Machine-learned estimates follow: all values approximate what the named method would give, and none is a calculation or measurement. Some random noise has been added.

The segregation energy for Al occupying one Si site at the Pb/Si(111) interface (remark: an idealized interface), according to ML-estimated r2SCAN, is -0.6 eV.
ML-estimated r2SCAN predicts the minimum segregation energy (interface minus semiconductor interior, at the most favourable site) for one N atom in place of a host Ge atom at the buried interface of PtGe2-covered Ge(001) (remark: an idealized interface) to be -1.7 eV.
The predicted segregation energy (final minus initial energy as the dopant leaves the semiconductor interior for the best interface site) for Sn on the Si sublattice at the junction of amorphous Hf0.7Ga0.3O1.85 and SiGe3(001) (remark: an idealized interface; a learned potential made the glass), using ML-estimated r2SCAN, is -0.3 eV.
Next is substitutional In on the Si site at the Si(111) face beneath a layer of WGe2 (remark: an idealized interface), where ML-estimated r2SCAN puts the segregation energy per dopant atom at about -1.24 eV.
For interstitial Zn at the interface between amorphous Ga0.7La0.3O1.5 and Si(001) (remark: an idealized interface; a learned potential made the glass), the ML-estimated r2SCAN bulk-to-interface segregation energy is -3.02 eV.
Evaluating the minimum segregation energy (interface minus semiconductor interior, at the most favourable site) for an interface between ScNi and Si(001) containing a substitutional Bi atom (remark: an idealized interface) with ML-estimated r2SCAN gives -1.5 eV.
[ML-estimated r2SCAN] The dopant segregation energy for the Pd/SiGe(110) heterointerface hosting a substitutional As atom (remark: an idealized interface) is -0.8 eV.
Estimated segregation energy (energy change on moving the dopant from inside the semiconductor to its most stable interface site) for an interface between Mo3Ge (A15) and Si(001) containing F at an interstitial site (remark: an idealized interface) (ML-estimated r2SCAN): about -1.7 eV.
Our ML-estimated r2SCAN estimate of the segregation energy (best interface site versus semiconductor bulk, negative values favour pile-up) for Al occupying one Ge site at the interface that Ge(001) forms with Cu (fcc) (remark: an idealized interface) is -0.70 eV.
The ML-estimated r2SCAN functional places the interface segregation energy (referenced to the dopant inside the semiconductor, negative if the best interface site attracts it) for the Ag_i defect at the junction of Sc (hcp) and Si(001) (remark: an idealized interface) at -2.6 eV.
ML-estimated r2SCAN best-site segregation energy for an interstitial B atom at the buried interface of HfMo2-covered Si(110) (remark: an idealized interface): about -4.7 eV.
